Surrogate-model predictions for real and hypothetical materials

At the ML-r²SCAN+rVV10 level, the (10-1) surface of K3BSe3 (P21/m) (from the bulk band edges) shows an ionization potential (IP) of 3.90 eV.
According to ML-HSE06 hybrid DFT, the MgBiO$_5$P(1$\bar{1}$1) surface (P$\bar{1}$, No. 2) (from the bulk band edges) has an ionization potential (IP) of 8.10 eV.
According to ML-r2SCAN meta-GGA, the PdCa$_2$O$_4$(110) surface (Fd$\bar{3}$m, No. 227) (from the bulk band edges) has an ionization potential (IP) of 4.50 eV.
According to ML-r2SCAN meta-GGA, a (101)-oriented surface of cesium perrhenate (CsReO$_4$) (I4$_1$/a, No. 88) (from the bulk band edges) has an ionization potential (IP) of 7.17 eV.
At the ML-r2SCAN meta-GGA level, the HfCu$_2$Te$_3$(40$\bar{1}$) surface (C2/m, No. 12) (from the bulk band edges) shows an ionization potential (IP) of 4.56 eV.
According to ML-HSE06 hybrid DFT, the Pd$_3$Nb$_2$S$_8$(010) surface (Pbam, No. 55) (from the bulk band edges) has an ionization potential (IP) of 6.18 eV.
According to ML-HSE06 hybrid DFT, the CdCu$_2$SiS$_4$(010) surface (Pc, No. 7) (from the bulk band edges) has an ionization potential (IP) of 6.01 eV.
According to ML-r2SCAN meta-GGA, the HfSr$_2$O$_4$(21$\bar{3}$1) surface (R$\bar{3}$, No. 148) (from the bulk band edges) has an ionization potential (IP) of 4.64 eV.
At the ML-HSE06 hybrid DFT level, the LuYBa$_2$O$_5$(01$\bar{1}$) surface (P$\bar{1}$, No. 2) (from the bulk band edges) shows an ionization potential (IP) of 4.73 eV.
At the ML-r2SCAN meta-GGA level, the InAgSeS(101) surface (Cc, No. 9) (from the bulk band edges) shows an ionization potential (IP) of 5.74 eV.
According to ML-r²SCAN+rVV10, the Zn$_3$Tl$_2$S$_4$(201) surface (C222, No. 21) (from the bulk band edges) has an ionization potential (IP) of 5.40 eV.
According to ML-HSE06 hybrid DFT, the double perovskite MoFeCa$_2$O$_6$(10$\bar{1}$) surface (from the bulk band edges) has an ionization potential (IP) of 5.21 eV.
According to ML-HSE06 hybrid DFT, the Al$_2$TeSe$_2$(110) surface (I4$_1$md, No. 109) (from the bulk band edges) has an ionization potential (IP) of 5.99 eV.
At the ML-r2SCAN meta-GGA level, the ScMg$_2$Sr$_2$LiN$_4$(101) surface (P2$_1$, No. 4) (from the bulk band edges) shows an ionization potential (IP) of 2.78 eV.
At the ML-HSE06 hybrid DFT level, the (010) surface of Sb3As3Pb4Br2O12 (P-1) (from the bulk band edges) shows an ionization potential (IP) of 6.57 eV.
At the ML-r²SCAN+rVV10 level, the Bi$_2$HgO$_4$(111) surface (P4$_2$/ncm, No. 138) (from the bulk band edges) shows an ionization potential (IP) of 5.42 eV.